Predictions of a model fitted to DFT (not calculations):

Task: estimate the ML-HSE06 result for a (10-1)-oriented monoclinic PrGaTe2 surface in P21/m, No. 11 (from the bulk band edges) (remark: 4f levels left out).
Answer: E_vac − E_VBM 4.57 eV